Estimated by a model fitted to DFT

Task: estimate the ML-estimated r2SCAN+rVV10 result for Hf (0001)/LaCuOSe (100) (remark: this method failed a lab check: work of separation).
Answer: work of separation 2.29 J/m²